Estimated by a model fitted to DFT

molybdenite (MoS2) (No. 194), nearest-neighbor N(S)–Hf(Mo) pair by surrogate HSE -> binding energy (positive if they attract) (Hf_Mo(-1) + N_S(-1) → Hf_Mo–N_S(-2)) -0.01 eV
ZnO (zinc oxide), nearest-neighbor P(O)–N(O) pair by ML-predicted HSE -> binding energy (positive if they attract) (N_O(0) + P_O(+1) → N_O–P_O(+1)) 1.43 eV